{"formula": "rhombohedral MgSiO₃", "sg": "R3̄", "case": "Co on the Mg site (Co_Mg), at the chemical potential limit most favorable to the defect", "xc": "ML-r²SCAN with HSE06 band edges", "remark": "further charges may be stable", "formation energy with Fermi level in mid gap [eV]": 0.4}
{"formula": "cubic cobalt phosphide CoP₃", "sg": "Im3̄", "case": "Si on the P site (Si_P)", "xc": "ML-r²SCAN with HSE06 band edges", "remark": "further charges may be stable", "transition level above valence band (0/-1) [eV]": 0.0}
{"formula": "Ba3Mg5Al10PtO26", "sg": "P-1", "xc": "ML-r2SCAN", "hole mass [m_e]": 12}
{"formula": "YScTe3", "sg": "C2/m", "case": "Sc on Y's site, in the growth that favours it most", "xc": "ML-r²SCAN+rVV10 with HSE06 band edges", "remark": "further charges may be stable", "formation energy with Fermi level in mid gap [eV]": 0.0}